Properties predicted by machine learning

CsRb2CdCl5 in I4/mcm was studied in ML-r2SCAN+rVV10 shifted to the HSE06 gap, where its Abbe number equals 43.0.
Within ML-r2SCAN+U shifted to the HSE06 gap, Li4CrO4 in Cmcm is found to have an Abbe number of 23.5.
Within ML-r2SCAN meta-GGA, ordered IrGe0.5Si0.5 in P2_1 is found to have an imaginary part of the dielectric constant at a wavelength of 633 nm of 11.5.
Within ML-r2SCAN+rVV10 with HSE06 band edges, ZrSi2 (021)/SnSb2Te4 (0001) (remark: this method failed a lab check) is found to have a hole Schottky barrier of 0.24 eV.
Within ML-r2SCAN meta-GGA, Rh2TiY in I4/mmm is found to have a hyperbolic spectral bandwidth Δ(ħω) of 0.000 eV.
Within ML-r2SCAN meta-GGA, Sc4RuCu3 in P4/mmm is found to have a cohesive energy per atom of 4.64 eV per atom.
CaNiGa2Al4 in P4/mmm was studied in ML-r2SCAN meta-GGA, where its interband ε2 at 1.5 eV equals 13.8.
V4FePtC2 in Pnma was studied in ML-r2SCAN meta-GGA, where its spectral reflectance R(λ) at 450 nm equals 54.9 %.
Within ML-r2SCAN meta-GGA, ScCu6Ga6 in Immm is found to have a volume of 13.8 A^3/atom.
Within ML-r2SCAN meta-GGA, Li2BaZn2Ge2 in R-3m is found to have an interband ε2 at 0.5 eV of 4.48.
YCr2Si2 in I4/mmm was studied in ML-r2SCAN meta-GGA, where its spectral reflectance R(λ) at 633 nm equals 50.8 %.
CaIn2GaNi in Cmcm was studied in ML-r2SCAN meta-GGA, where its minimum unscreened ħω_p over polarizations equals 3.96 eV.